# Properties predicted by machine learning

With ML-DD-RSH-CAM with spin-orbit coupling, we obtain for rhombohedral CaPbSe2 (R-3m) a predicted energy gap of 1.73 eV.
With ML-DFT-PBEsol, we obtain for the (112) surface plane of tetragonal YMg2Ge2 (I4/mmm) a work function φ of 4.05 eV.
With ML-r²SCAN+rVV10, we obtain for triclinic BaSrZnTeO6 (P-1) an electron band mass of 0.36 m_e.
Calculations on GaTi3O8 (P2/m) with ML-r²SCAN+U yield a G-modulus of 89 GPa.
Calculations on orthorhombic K4O(BrO2)2 (Cmcm) with ML-DFT-r2SCAN yield a hole effective mass m_h* of 6.7 m_e.
With ML-r²SCAN+rVV10, we obtain for a-Sn0.61Ga0.2In0.11Ti0.08Ox (remark: a learned potential made the glass) a material density of 6.24 g/cm³.
Calculations on the (331) surface plane of cubic Rb2O (Fm-3m) (from the bulk band edges) with ML-DFT-r2SCAN yield an E_vac − E_VBM of 1.99 eV.
Calculations on orthorhombic Ag2MgIn2S5 (C2221) with ML-DFT-r2SCAN yield an electronic contribution to the dielectric constant from r2SCAN of 5.78.
With ML-DFT-r2SCAN, we obtain for the (21-31) surface of Sr4Ga6O12(O2) (R3m) an E_surf of 1.12 J/m².
With ML-r²SCAN+U, we obtain for monoclinic LiHf2Cr3GaSiO11 (C2) a G-modulus of 65 GPa.
With ML-DFT-r2SCAN, we obtain for tetragonal ZrRuO4 (I41md) a high-frequency relative permittivity of 8.8.
With ML-r²SCAN+U, we obtain for La2MnFeO6 (P-1) (remark: without LO-TO splitting) a highest Γ-point phonon frequency of 645 cm-1.
Calculations on the (110) surface of Mg4Ta2O9 (Pbcn) with ML-DFT-r2SCAN yield an E_surf of 1.31 J/m².
With ML-DFT-HSE06, we obtain for the (01-12) surface plane of rhombohedral CaCrF6 (R-3) (from the bulk band edges) an E_vac − E_VBM of 9.97 eV.
Calculations on monoclinic InSbO4 (P21/c) with ML-DFT-r2SCAN yield an electron band mass of 0.235 m_e.
Calculations on the (0001) surface of HfSc2Ti6O2 (P63/mmc) with ML-DFT-r2SCAN yield a work function φ of 4.06 eV.
With ML-r²SCAN with HSE06 band edges, we obtain for interstitial F in Ag5SbS4 (Cmc21) (in the growth that favours it most) (remark: further charges may be stable) a defect formation energy at mid-gap of 0.70 eV.
With ML-r²SCAN+rVV10, we obtain for amorphous Sb18Se48Te34 (remark: a learned potential made the glass) a Young's modulus E of 18.7 GPa.
With ML-r²SCAN+rVV10, we obtain for the HfSiS/single-layer GaS junction an unrelaxed work of adhesion of 0.25 J/m².
Calculations on the (113) surface of NaCa2HfInS6 (P4/mmm) with ML-DFT-r2SCAN yield an E_surf of 0.53 J/m².
With ML-DFT-r2SCAN, we obtain for monoclinic CuZn(WO4)2 (P21/c) (at a temperature of 300 K) a lattice thermal conductivity without isotope scattering of 4.1 W/(m K).
With ML-r²SCAN with HSE06 band edges, we obtain for interstitial Te in Sr2Sc4Zn2Te8WO5 (P1) (in the growth that favours it most) (remark: further charges may be stable) a defect formation energy at mid-gap of 1.79 eV.
Calculations on the interface of ZnSe0.875Te0.125 with GaAs on a (110) In0.9375Ga0.0625As substrate with ML-HSE06 with spin–orbit coupling (remark: this method failed a lab check) yield a valence band offset E_v(ZnSe0.875Te0.125) − E_v(GaAs) of -0.74 eV.
Calculations on a v_Au⁰ center in trigonal Ca2Au6Ge (P-3m1) (Au-rich chemical potentials) with ML-DFT-r2SCAN yield an E_form of 0.43 eV.